Estimated by a model fitted to DFT

α-quartz silica in #154, (Y$_{\mathrm{Si}}$–Li$_{\mathrm{i}}$) defect complex by surrogate HSE06 hybrid DFT -> association energy (positive means attraction) for Y$_{\mathrm{Si}}^{×}$ + Li$_{\mathrm{i}}^{•}$ ⇌ (Y$_{\mathrm{Si}}$-Li$_{\mathrm{i}}$)$^{•}$ 0.72 eV
alpha-alumina in #167, (Li$_{\mathrm{Al}}$–Y$_{\mathrm{Al}}$) defect complex by surrogate HSE06 hybrid DFT -> association energy (positive means attraction) for Li$_{\mathrm{Al}}$′′ + Y$_{\mathrm{Al}}^{×}$ ⇌ (Li$_{\mathrm{Al}}$-Y$_{\mathrm{Al}}$)′′ 0.24 eV
rhombohedral perovskite lanthanum aluminate, (Ge$_{\mathrm{Al}}$–Sc$_{\mathrm{Al}}$) defect complex by surrogate HSE06 hybrid DFT -> association energy (positive means attraction) for Ge$_{\mathrm{Al}}^{•}$ + Sc$_{\mathrm{Al}}^{•}$ ⇌ (Ge$_{\mathrm{Al}}$-Sc$_{\mathrm{Al}}$)$^{••}$ -0.06 eV
3C-silicon carbide in #216, (K$_{\mathrm{i}}$–O$_{\mathrm{i}}$) defect complex by ML-predicted HSE06 hybrid DFT -> association energy (positive means attraction) for K$_{\mathrm{i}}^{•}$ + O$_{\mathrm{i}}^{×}$ ⇌ (K$_{\mathrm{i}}$-O$_{\mathrm{i}}$)$^{•}$ 0.58 eV
monoclinic hafnium oxide, (B$_{\mathrm{Hf}}$–C$_{\mathrm{O}}$) defect complex by ML-estimated HSE06 hybrid DFT -> association energy (positive means attraction) for B$_{\mathrm{Hf}}$′ + C$_{\mathrm{O}}^{••}$ ⇌ (B$_{\mathrm{Hf}}$-C$_{\mathrm{O}}$)$^{•}$ 3.84 eV
AlAs (aluminum arsenide), (Ga$_{\mathrm{Al}}$–Te$_{\mathrm{As}}$) defect complex by ML-HSE06 hybrid DFT -> association energy (positive means attraction) for neutral defects 0.08 eV
zinc-blende GaAs in F-43m, La on Ga's site next to Li on Ga's site by surrogate HSE06 hybrid DFT -> association energy (positive means attraction) for Fermi energy at the conduction band edge 0.12 eV
wurtzite AlN in P63mc, Zn on Al's site next to interstitial O by ML-predicted HSE06 hybrid DFT -> association energy (positive means attraction) for Zn$_{\mathrm{Al}}^{×}$ + O$_{\mathrm{i}}^{×}$ ⇌ (Zn$_{\mathrm{Al}}$-O$_{\mathrm{i}}$)$^{×}$ 0.65 eV
2H-molybdenum disulfide in #194, (Ga$_{\mathrm{Mo}}$–Te$_{\mathrm{S}}$) defect complex by estimated HSE06 hybrid DFT -> association energy (positive means attraction) for Fermi energy at mid-gap 0.31 eV
romarchite (tin monoxide), (B$_{\mathrm{Sn}}$–Mg$_{\mathrm{Sn}}$) defect complex by surrogate HSE06 hybrid DFT -> association energy (positive means attraction) for B$_{\mathrm{Sn}}^{•}$ + Mg$_{\mathrm{Sn}}^{×}$ ⇌ (B$_{\mathrm{Sn}}$-Mg$_{\mathrm{Sn}}$)$^{•}$ 0.34 eV
monoclinic gallium oxide, (C$_{\mathrm{O}}$–O$_{\mathrm{i}}$) defect complex by ML-estimated HSE06 hybrid DFT -> association energy (positive means attraction) for C$_{\mathrm{O}}^{×}$ + O$_{\mathrm{i}}$′′ ⇌ (C$_{\mathrm{O}}$-O$_{\mathrm{i}}$)′′ 1.03 eV
zinc-blende InP in F-43m, Be on In's site next to Nb on In's site by surrogate HSE06 hybrid DFT -> association energy (positive means attraction) for Be$_{\mathrm{In}}$′ + Nb$_{\mathrm{In}}^{•}$ ⇌ (Be$_{\mathrm{In}}$-Nb$_{\mathrm{In}}$)$^{×}$ 0.3 eV
beta-silicon nitride, (Hf$_{\mathrm{Si}}$–La$_{\mathrm{Si}}$) defect complex by ML-HSE06 hybrid DFT -> association energy (positive means attraction) for neutral defects 0.36 eV
zinc blende SiGe, (Ga$_{\mathrm{Si}}$–Be$_{\mathrm{i}}$) defect complex, ordered mixed crystal by ML-estimated HSE06 hybrid DFT -> association energy (positive means attraction) for Ga$_{\mathrm{Si}}$′ + Be$_{\mathrm{i}}^{×}$ ⇌ (Ga$_{\mathrm{Si}}$-Be$_{\mathrm{i}}$)′ 0.09 eV
diamond (carbon), substitutional Ti atom next to a substitutional vanadium atom by ML-predicted HSE06 hybrid DFT -> association energy (positive means attraction) for Ti$_{\mathrm{C}}^{×}$ + vanadium$_{\mathrm{C}}$′ ⇌ (Ti$_{\mathrm{C}}$-vanadium$_{\mathrm{C}}$)′ 0.53 eV
rutile germanium dioxide, (Sc$_{\mathrm{Ge}}$–H$_{\mathrm{i}}$) defect complex by estimated HSE06 hybrid DFT -> association energy (positive means attraction) for Sc$_{\mathrm{Ge}}$′ + H$_{\mathrm{i}}^{•}$ ⇌ (Sc$_{\mathrm{Ge}}$-H$_{\mathrm{i}}$)$^{×}$ 0.74 eV
monoclinic zirconia, (Ba$_{\mathrm{Zr}}$–N$_{\mathrm{O}}$) defect complex by estimated HSE06 hybrid DFT -> association energy (positive means attraction) for Ba$_{\mathrm{Zr}}^{×}$ + N$_{\mathrm{O}}^{••}$ ⇌ (Ba$_{\mathrm{Zr}}$-N$_{\mathrm{O}}$)$^{••}$ 2.72 eV
c-boron nitride, (S$_{\mathrm{N}}$–Cu$_{\mathrm{i}}$) defect complex by estimated HSE06 hybrid DFT -> association energy (positive means attraction) for S$_{\mathrm{N}}^{•}$ + Cu$_{\mathrm{i}}^{•}$ ⇌ (S$_{\mathrm{N}}$-Cu$_{\mathrm{i}}$)$^{••}$ -0.8 eV
GaN (gallium nitride), (Sc$_{\mathrm{Ga}}$–Y$_{\mathrm{Ga}}$) defect complex by surrogate HSE06 hybrid DFT -> association energy (positive means attraction) for neutral defects 0 eV
Si (silicon), (Co$_{\mathrm{i}}$–O$_{\mathrm{i}}$) defect complex by ML-estimated HSE06 hybrid DFT -> association energy (positive means attraction) for neutral defects 0.39 eV
Ge (germanium), (S$_{\mathrm{Ge}}$–Li$_{\mathrm{i}}$) defect complex by ML-estimated HSE06 hybrid DFT -> association energy (positive means attraction) for neutral defects 0.61 eV
HfZrO4 in Pc, Ga on Hf's site next to interstitial H, an ordered alloy by ML-estimated HSE06 hybrid DFT -> association energy (positive means attraction) for neutral defects 5.02 eV
bixbyite indium oxide in #206, (Hf$_{\mathrm{In}}$–W$_{\mathrm{In}}$) defect complex by estimated HSE06 hybrid DFT -> association energy (positive means attraction) for Fermi energy at the conduction band edge -0.53 eV